The following values are all machine-learning estimates of the named functional's results, rather than calculations or measurements. Some random noise has been added.

The surrogate DFT-r2SCAN relaxed work of adhesion for the NiAl(110)-on-N-terminated Ta2N(-12-11) (ε-Fe2N type) interface carrying 13.7 Cl atoms per square nanometre (remark: not checked against measurements) is 1.60 J/m2.
Surrogate DFT-r2SCAN predicts the interfacial segregation energy (energy at the preferred interface site, taking the semiconductor interior as zero) for substitutional S located at the Si(001)/Mo3Ge boundary (remark: an idealized interface) to be about -2.3 eV.
[surrogate DFT-HSE06] The pairing energy (neutral defects, positive if bound) for a vacancy of Zr next to As on Zr's site in monoclinic ZrO2 (P21/c) is about 3.8 eV.
For an interstitial Pt atom next to substitutional La on the Si site in zinc-blende Si₀.₅Ge₀.₅ (long-range-ordered alloy), surrogate DFT-HSE06 gives the binding energy (positive if they attract) (between neutral defects) as 1.98 eV.
This section concerns Be on a host lattice site at the TiAl (L10)/Si(001) interface (remark: an idealized interface), whose minimum segregation energy (interface minus semiconductor interior, at the most favourable site) in surrogate DFT-r2SCAN is -1.9 eV.
We report the surrogate DFT-HSE06 Eb for neutral defects (> 0 is attractive) for the complex formed by an Au dopant on a Si site and Ag in an interstitial position (Au_Si–Ag_i) in zinc-blende GeSi (No. 216, alloy with ordered site occupancy) as 1.67 eV.
Our surrogate DFT-HSE06 estimate of the binding energy of the complex (neutral pair from neutral constituents, positive means attraction) for germanium-site aluminum neighboring silicon-site phosphorus (Al(Ge)–P(Si)) in zinc-blende Si0.5Ge0.5 (chemically ordered alloy) is 1.82 eV.
In the case of an interface between HfOs (relaxed from COD 1523505) and Si(110) containing a single Cr interstitial (remark: an idealized interface), the solute segregation energy (energy with the dopant at its preferred interface site less that with it in the semiconductor) from surrogate DFT-r2SCAN is -2.5 eV.
Within surrogate DFT-HSE06, the total binding energy (neutral cluster relative to all its separate neutral parts, positive if bound) for a vacancy with two S and one Zn on neighbouring lattice sites in α-Ge comes to 5.48 eV.
The surrogate DFT-r2SCAN segregation energy per atom (most stable interface position minus a position inside the semiconductor) for a single Ag interstitial at the Si(111) face beneath a layer of Y5Ge3 (remark: an idealized interface) is about -2.6 eV.
Surrogate DFT-r2SCAN segregation energy (minimum dopant energy over interface sites minus its energy within the semiconductor) for the RhGe/Si(001) heterointerface hosting the Ru interstitial (remark: an idealized interface): -2.64 eV.
Evaluating the interfacial work of separation (both surfaces relaxed, impurity retained by the one that binds it more strongly) for the Ir(111)-on-OsO2(110) (rutile type) interface carrying an amount of B equivalent to 1/3 ML (remark: not checked against measurements) with surrogate DFT-r2SCAN gives about 2.57 J/m2.
In the case of the Cu(111)/Ta-terminated Ta2N(0001) (ε-Fe2N type) boundary decorated with 1/3 ML of F (remark: not checked against measurements), the interfacial work of separation (both surfaces relaxed, impurity retained by the one that binds it more strongly) from surrogate DFT-r2SCAN is about 1.5 J/m2.
For the interfacial segregation energy (energy at the preferred interface site, taking the semiconductor interior as zero) for an interstitial Ag atom at the interface of amorphous Ti0.8B0.2O1.63N0.18 on SiGe(001) (remark: an idealized interface; a learned potential made the glass), the surrogate DFT-r2SCAN value is about -1.89 eV.
